Estimated by a model fitted to DFT

Task: estimate the ML-estimated HSE06 result for one Te atom in place of a host O atom directly beside the F_i defect in monoclinic HfO2 (P21/c).
Answer: binding energy of the neutral pair 1.84 eV